Estimated by a model fitted to DFT

ML-HSE06 predicts that the nearest-neighbour pair of a single F interstitial and Ca occupying one C site in 4H-SiC has a complex binding energy, Ca_C(+1) + F_i(+1) → Ca_C–F_i(+2) of 2.37 eV.

surrogate HSE06 predicts that Ge on Ce's site next to interstitial N in ceria (CeO2) has a neutral binding energy of 0.96 eV.

surrogate HSE06 predicts that the O vacancy next to Cd substituting for Ge in hexagonal GeO2 has a binding energy for E_F pinned at the conduction band's bottom of 0.93 eV.

estimated HSE06 predicts that C at a Zr site paired with a Ga_Zr substitution in monoclinic ZrO2 (P21/c) has a binding energy (positive if they attract) (Fermi level at the host's own trapped hole's level) of 0.81 eV.

surrogate HSE06 gives Cu in place of one Zn atom beside substitutional B on the Zn sublattice in wurtzite ZnO a defect-pair binding energy for B_Zn(+1) + Cu_Zn(0) + e⁻ → B_Zn–Cu_Zn(0) of 0.51 eV.

ML-estimated HSE06 gives the Sn_In substitutional defect next to an interstitial Na atom in bixbyite In2O3 a binding energy in the neutral charge state of -0.34 eV.

ML-estimated HSE06 predicts that carbon substituting for lanthanum next to yttrium on the lanthanum site in hexagonal La2O3 has a neutral complex dissociation energy of 0.36 eV.

ML-estimated HSE06 gives one K atom in an interstitial position in the first coordination shell of W occupying one Hf site in monoclinic HfO2 (P21/c) a charge-conserving binding energy for W_Hf(0) + K_i(+1) → W_Hf–K_i(+1) of 0.17 eV.

ML-estimated HSE06 gives C on As's site next to Mg on Ga's site in zinc-blende GaAs a binding energy in the neutral charge state of -0.15 eV.

ML-estimated HSE06 gives the As_In-Zn_In pair in zinc-blende InP a complex binding energy for total charge +1 of 0.59 eV.

surrogate HSE06 predicts that the nearest-neighbour configuration of the C_Ge substitutional defect and substitutional As on the Si site in zinc-blende SiGe (an ordered alloy) has an energy released by the reaction As_Si(+1) + C_Ge(0) + 2 e⁻ → As_Si–C_Ge(-1) of 0.34 eV.

ML-HSE06 predicts that a vacancy of O next to interstitial C in rutile SnO2 (P42/mnm) has a binding energy (positive if they attract) (v_O(+2) + C_i(+2) → v_O–C_i(+4)) of 0.11 eV.

ML-HSE06 predicts that the nearest-neighbour configuration of substitutional Ti on the W site and H at an interstitial site in 2H-WS2 has a defect-pair binding energy for Ti_W(-2) + H_i(+1) → Ti_W–H_i(-1) of 1.44 eV.

estimated HSE06 gives the F-on-O substitution and a single B atom replacing Al on neighbouring sites in α-Al2O3 a pair binding energy (B_Al(-2) + F_O(+1) → B_Al–F_O(-1)) of 2.13 eV.

ML-predicted HSE06 gives the Se_O-V_O complex in InGaZnO4 (P2/m) (an ordered alloy) a binding energy (attraction positive) for Se_O(0) + v_O(0) → Se_O–v_O(0) of 0.44 eV.

ML-HSE06 gives Cu at an interstitial site immediately neighbouring one Re atom in place of a host Mo atom in bulk 2H-MoS2 a neutral complex dissociation energy of 0.47 eV.

ML-predicted HSE06 predicts that Ga at an interstitial site paired with Sc occupying one Ga site at nearest-neighbour distance in zinc-blende GaP (F-43m) has a complex binding energy with E_F at the conduction band's bottom of 0.45 eV.

surrogate HSE06 predicts that Zn on C's site next to interstitial C in C (Fd-3m) has an equilibrium binding energy at mid-gap of 3.76 eV.

ML-estimated HSE06 gives a complex of As replacing an O atom and Cd on the Si site in α-quartz SiO2 a neutral-state association energy of 5.19 eV.

ML-predicted HSE06 predicts that the C_N-W_Al pair in wurtzite AlN has a fixed-charge binding energy (q = 0) of 1.44 eV.

ML-predicted HSE06 gives a nearest-neighbor pair of a Co interstitial and a P atom occupying a Sr site in tetragonal SrTiO3 (I4/mcm) an energy lowering upon pairing, P_Sr(-1) + Co_i(+1) → P_Sr–Co_i(0) of 1.16 eV.

ML-HSE06 predicts that Al on Ti's site next to B on Ti's site in anatase TiO2 has a pair binding energy at total charge 0 of 0.93 eV.

ML-estimated HSE06 predicts that one Nb atom in place of a host Ga atom and a single S atom replacing N on neighbouring sites in α-GaN has a binding energy with pair and constituents neutral of 0.38 eV.

surrogate HSE06 predicts that phosphorus in place of one silicon atom paired with yttrium in place of one silicon atom in beta-Si3N4 (P63/m) has a reaction energy gain for P_Si(-1) + Y_Si(-1) → P_Si–Y_Si(-2) of 0.13 eV.